{"formula": "Ag1 Mn3 O6", "sg": "#36", "xc": "ML-r²SCAN", "imaginary dielectric function ε2 (interband only) at 1.5 eV": 4.18}
{"formula": "Br1 Cl2 I1 Li2 Sr1", "sg": "#107", "xc": "ML-r²SCAN+rVV10 shifted to the HSE06 gap", "n(0)": 1.81}
{"formula": "HgZnSe2", "sg": "Pna21", "xc": "ML-r²SCAN", "elastic constant C44 [GPa]": 17.6}
{"formula": "Rh3W", "sg": "Pm-3n", "xc": "ML-r²SCAN", "reflectivity for light of wavelength 450 nm [%]": 68.5}